Estimates from a network trained on simulations for materials that may not exist:

[ML-r²SCAN+rVV10] NiAs-type RhTe (10-10)/trigonal CaZn2P2 (0001) interface (remark: this method failed a lab check): work of separation (WoS) = 0.58 J m-2
[ML-r²SCAN+rVV10] P6/mmm NbAu2(10-10) on R-3c LaAlO3(01-12) (remark: this method failed a lab check): work of separation (WoS) = 2.26 J m-2
[ML-r²SCAN+rVV10] tetragonal BaCu2O2 (001)/hexagonal YCuO2 (11-20) interface (remark: this method failed a lab check): work of separation (WoS) = 1.61 J m-2
[ML-r²SCAN+rVV10] rhombohedral Pt2Te3 (0001)/tetragonal Na2HgO2 (110) interface (remark: this method failed a lab check): work of separation (WoS) = 0.32 J m-2
[ML-r²SCAN+rVV10] trigonal MgO2H2 (0001)/rhombohedral Sb (01-15) interface, fit 3 (remark: this method failed a lab check): work of separation (WoS) = 0.26 J m-2
[ML-r²SCAN+rVV10] rhombohedral Fe2O3 (0001)/orthorhombic Si2N2O (100) interface (remark: this method failed a lab check): work of separation (WoS) = 2.03 J m-2
[ML-r²SCAN+rVV10] body-centered cubic Nb (100)/ζ-Fe2N-type W2C (101) interface (remark: this method failed a lab check): work of separation (WoS) = 5.47 J m-2
[ML-r²SCAN+rVV10] tetragonal CuAu (110)/P-Ti3AlC (100) interface (remark: this method failed a lab check): work of separation (WoS) = 3.15 J m-2
[ML-r²SCAN+rVV10] cubic LuMg (100)/hexagonal MnBi (10-10) interface (remark: this method failed a lab check): work of separation (WoS) = 2.12 J m-2
[ML-r²SCAN+rVV10] hexagonal YSi2 (10-10)/β-Ta2N (0001) interface (remark: this method failed a lab check): work of separation (WoS) = 4.29 J m-2
[ML-r²SCAN+rVV10] TaN (10-10) (P-62m)/InSe (0001) (P-6m2) interface (remark: this method failed a lab check): work of separation (WoS) = 1.45 J m-2
[ML-r²SCAN+rVV10] Fm-3m VH2(111) on P213 PdGa(100) (remark: this method failed a lab check): work of separation (WoS) = 1.72 J m-2
[ML-r²SCAN+rVV10] hexagonal LaGa2 (0001)/monoclinic Pt6Si5 (001) interface (remark: this method failed a lab check): work of separation (WoS) = 3.33 J m-2
[ML-r²SCAN+rVV10] P21/m MoTe2(001) on P-3m1 Ge2Sb2Te5(0001) (remark: this method failed a lab check): work of separation (WoS) = 0.30 J m-2
[ML-r²SCAN+rVV10] pyrochlore-type La2Zr2O7 (110)/half-Heusler NbFeSb (110) interface, fit 2 (remark: this method failed a lab check): work of separation (WoS) = 1.05 J m-2
[ML-r²SCAN+rVV10] CsCl-type PrMg (110)/tetragonal La2O2Te (112) interface (remark: this method failed a lab check): work of separation (WoS) = 1.08 J m-2
[ML-r²SCAN+rVV10] rhombohedral Al2O3 (0001)/rhombohedral Ca2Pt3O8 (0001) interface (remark: this method failed a lab check): work of separation (WoS) = 2.03 J m-2
[ML-r²SCAN+rVV10] cubic MgAl2O4 (111)/trigonal AgScSe2 (10-12) interface (remark: this method failed a lab check): work of separation (WoS) = 1.90 J m-2
[ML-r²SCAN+rVV10] orthorhombic CrB (010)/rhombohedral ScCl3 (0001) interface (remark: this method failed a lab check): work of separation (WoS) = 0.70 J m-2
[ML-r²SCAN+rVV10] Fm-3m PtIn2(110) on Cmc21 Si2N2O(010) (remark: this method failed a lab check): work of separation (WoS) = 1.50 J m-2
[ML-r²SCAN+rVV10] Fm-3m NaCl(110) on Fm-3m Fe3Al(110) (remark: this method failed a lab check): work of separation (WoS) = 0.70 J m-2
[ML-r²SCAN+rVV10] hexagonal C (0001)/tetragonal Bi2O2Se (101) interface (remark: this method failed a lab check): work of separation (WoS) = 0.31 J m-2
[ML-r²SCAN+rVV10] rhombohedral MgPdF6 (0001)/trigonal SrMg2Bi2 (10-11) interface, fit 3 (remark: this method failed a lab check): work of separation (WoS) = 3.28 J m-2
[ML-r²SCAN+rVV10] orthorhombic SrHfO3 (010)/body-centered tetragonal Pa (101) interface (remark: this method failed a lab check): work of separation (WoS) = 2.05 J m-2